Machine-learning estimates for possibly hypothetical materials (not calculations)

ML-DFT (r2SCAN) predicts that Ga3ZnAg4Sr2 (P-4m2) has a bulk modulus under hydrostatic loading of 61 GPa.
ML-DFT (r2SCAN) gives V4PdIr3Bi2 (P-4m2) a transverse sound velocity of 1.78 km/s.
ML-r2SCAN+rVV10 gives Sn3Al7Ba9O5 (Pm-3m) a density of states at the Fermi level of 0.202 per eV per atom.
ML-DFT (r2SCAN) gives MoTiSi4 (Cmmm) an E-modulus of 343 GPa.
ML-r2SCAN+rVV10 gives Bi4Sr5Te (I4/m) an interband part of Im ε(ω) at a photon energy of 0.5 eV of 10.3.
ML-r2SCAN shifted to the HSE06 gap predicts that Ca2MoSiN4 (Pmn21) has an ideal solar cell efficiency η (thickness L = 0.5 μm, direct absorption) of 24.1 %.
ML-hybrid DFT (HSE06) predicts that Ni2Mo3O12 (Pbcn) has an estimated band gap in the presence of spin-orbit coupling of 2.54 eV.
ML-r2SCAN+rVV10 shifted to the HSE06 gap gives S10H9FNb2O4 (P2_1/c) an ideal solar cell efficiency η (thickness L = 0.5 μm, direct absorption) of 7.7 %.